CuAu(101) on La2O3(0001) (A-type sesquioxide structure)
functional: ML-r2SCAN+rVV10 with HSE06 band edges
electron barrier: 2.65 eV

As₃S₂ [C2/m, monoclinic]
functional: ML-r2SCAN+rVV10
shear modulus: 10.0 GPa

Rb₂P₃ (001)/Ca₃GeO (121) stack
functional: ML-r2SCAN+rVV10 with HSE06 band edges
valence offset (film less substrate): -1.19 eV

Rb₂NaCoH₆ [P3̄m1, trigonal]
functional: ML-r²SCAN
hole mass: 48 m_e

La₂Ni₃/indium phosphide (100) contact
functional: ML-r²SCAN
interface energy: -2.14 J/m²

FeGe₃ [Cmce, orthorhombic], Ge/Fe site exchange, charge: 0
functional: ML-r²SCAN
energy to exchange two nearby atoms: 2.05 eV

Ni₂InRhO₆ [R3, rhombohedral]
functional: ML-r²SCAN
bulk modulus: 192 GPa

Ta₅Mn₃ [P4/mmm, tetragonal], (103) surface plane
functional: ML-r²SCAN
work function: 4.57 eV

amorphous SiO₂/HfO₂ with a mixed-oxide dipole layer (50% Gd, 50% Zr)
functional: ML-r²SCAN
remark: a learned potential made the glass; this method failed a lab check; the HfO2 is largely crystalline
threshold shift: -0.257 V

LiOsWO₆ [P4₂nm, tetragonal]
functional: ML-r²SCAN
bulk modulus: 159 GPa

MgBeTe2 [I-42d], Te and Be on each other's sites, charge: 0
functional: ML-r²SCAN
energy to exchange two nearby atoms: 5.14 eV

barium iodide (001)/boron arsenide (110) stack
functional: ML-r2SCAN+rVV10 with HSE06 band edges
valence offset (film less substrate): -1.35 eV

Ti2CrMoO6 [C2/c], (001) surface, from the bulk band edges
functional: ML-HSE06
ionization energy: 4.78 eV

a-Ge₀.₈₁Zr₀.₁₂Si₀.₀₇O₂
functional: ML-r²SCAN
remark: a learned potential made the glass
static dielectric constant: 6.68

YSnBiO₄ [P4₂/mbc, tetragonal]
functional: ML-r2SCAN+rVV10
shear modulus: 25.8 GPa

YGeO₄ [P2/c, monoclinic], Ge vacancy
functional: ML-HSE06
remark: further charges may be stable
transition level above valence band (0/-1): 1.93 eV

crystalline LaAlN2 on amorphous Al2O3 with 4.5 O/nm² between them
functional: ML-r²SCAN
remark: a learned potential made the glass
unrelaxed work of separation: 3.39 J/m²

Cs2HgPBr6 [Fm-3m]
functional: ML-r2SCAN+rVV10
bulk modulus: 25.0 GPa

monolayer platinum diselenide supported on tin (101)
functional: ML-r2SCAN+rVV10 with HSE06 band edges
remark: this method failed a lab check
electron barrier: 0.73 eV

ZrBi/silicon (100) contact, with Al segregated at the interface
functional: ML-r²SCAN
interface energy: 0.51 J/m²

La₃Ir₂Os₂Pd₃Rh₂ [Pmm2, orthorhombic]
functional: ML-r²SCAN
phonon-limited resistivity at 300 K: 50 μΩ cm

C12H13F3V2O5 [P1]
functional: ML-r2SCAN+rVV10
hole mass: 21.1 m_e

a-SiO₂-Ta₂O₅-GeO₂-Nb₂O₅ (31 mol% GeO₂, 16.8 mol% Ta₂O₅ and 12.3 mol% Nb₂O₅, balance SiO₂)
functional: ML-r2SCAN+rVV10
remark: a learned potential made the glass
formation energy: -2.66 eV/atom

CsSeO₂F [P2₁/m, monoclinic]
functional: ML-r²SCAN
estimated band gap: 3.91 eV

a-Si₀.₆₂Hf₀.₃₈O₂
functional: ML-r2SCAN+rVV10
remark: a learned potential made the glass
Young's modulus: 79 GPa

NbW3C3N [Pmm2]
functional: ML-r²SCAN
phonon-limited resistivity at 300 K: 15.8 μΩ cm

a-Ge₅₀S₂₃Se₂₇
functional: ML-r2SCAN with HSE06's shift
remark: a learned potential made the glass; this method failed a lab check
estimated Tauc gap: 0.89 eV

CdAlAsSe [R3m, rhombohedral], O on the As site
functional: ML-DD-RSH-CAM
remark: further charges may be stable
transition level above valence band (0/-1): 1.64 eV

NaNbN₂ [I4̄2d, tetragonal], (100) surface plane
functional: ML-r²SCAN
ionization energy: 3.40 eV

Li12BiNb3O16 [R3m]
functional: ML-r²SCAN
shear modulus: 58 GPa

GaSb₀.₆₂₅As₀.₃₇₅/indium phosphide heterojunction on InP(110)
functional: ML-HSE06 + SOC
remark: this method failed a lab check
hole barrier from the first layer into the second: 0.96 eV

amorphous Si81B14Fe5 oxynitride with 10% N
functional: ML-r2SCAN with HSE06's shift
remark: a learned potential made the glass; this method failed a lab check
estimated Tauc gap: 5.49 eV